Machine-learning estimates, not calculations

monoclinic ZrO2 [P21/c], Nb on Zr's site next to interstitial Cr by estimated HSE06 (remark: shallow levels aren't counted) -> (+4/+3) thermodynamic transition level above the valence band edge 1.67 eV
zinc-blende gallium monophosphide [No. 216], indium-rhenium pair (In<sub>Ga</sub>–Re<sub>Ga</sub>) by ML-estimated HSE06 (remark: shallow levels aren't counted) -> (+1/0) thermodynamic transition level above the valence band edge 0.97 eV
diamond-cubic Ge [Fd-3m], Zn on Ge's site next to interstitial C by ML-predicted HSE06 -> E<sub>b</sub> for Zn<sub>Ge</sub><sup>-2</sup> + C<sub>i</sub><sup>+1</sup> -> (Zn<sub>Ge</sub>–C<sub>i</sub>)<sup>-1</sup> (energy cost of separating the pair) 1.08 eV
zinc-blende gallium(III) antimonide [No. 216], palladium hopping between interstitial positions, neutral charge state by ML-r²SCAN -> migration barrier 0.3 eV
alpha-quartz silicon(IV) oxide [No. 154], yttrium-yttrium pair (Y<sub>Si</sub>–Y<sub>Si</sub>) by ML-estimated HSE06 -> E<sub>b</sub> for Y<sub>Si</sub><sup>+1</sup> + Y<sub>Si</sub><sup>+1</sup> -> (Y<sub>Si</sub>–Y<sub>Si</sub>)<sup>+2</sup> (energy cost of separating the pair) 1.33 eV
β-Ga2O3 [C2/m], Li on Ga's site next to interstitial Cu by surrogate HSE06 (remark: shallow levels aren't counted) -> (0/-1) thermodynamic transition level above the valence band edge 3.01 eV
4H-carborundum, aluminum-on-silicon substitution next to vanadium in an interstitial position by estimated HSE06 -> E<sub>b</sub> for Al<sub>Si</sub><sup>-1</sup> + vanadium<sub>i</sub><sup>+2</sup> -> (Al<sub>Si</sub>–vanadium<sub>i</sub>)<sup>+1</sup> (energy cost of separating the pair) 1.37 eV
disilicon dinitride oxide [No. 36], rhenium-yttrium pair (Re<sub>Si</sub>–Y<sub>Si</sub>) by surrogate HSE06 -> E<sub>b</sub> for Re<sub>Si</sub><sup>+1</sup> + Y<sub>Si</sub><sup>0</sup> -> (Re<sub>Si</sub>–Y<sub>Si</sub>)<sup>+1</sup> (energy cost of separating the pair) 1.35 eV
argutite (germanium(IV) oxide), boron-tin pair (B<sub>Ge</sub>–Sn<sub>Ge</sub>) by surrogate HSE06 -> E<sub>b</sub> for neutral defects (energy cost of separating the pair) 0.25 eV
monoclinic hafnium(IV) oxide, phosphorus-tantalum pair (P<sub>Hf</sub>–Ta<sub>Hf</sub>) by ML-predicted HSE06 -> E<sub>b</sub> for Fermi energy at mid-gap (energy cost of separating the pair) 0.19 eV
α-tin(II) oxide, manganese-yttrium pair (Mn<sub>Sn</sub>–Y<sub>Sn</sub>) by estimated HSE06 -> E<sub>b</sub> for neutral defects (energy cost of separating the pair) 0.47 eV
zinc-blende ZnSe [No. 216], scandium-hydrogen pair (Sc<sub>Zn</sub>–H<sub>i</sub>) by ML-predicted HSE06 (remark: shallow levels aren't counted) -> (+2/0) thermodynamic transition level above the valence band edge 1.15 eV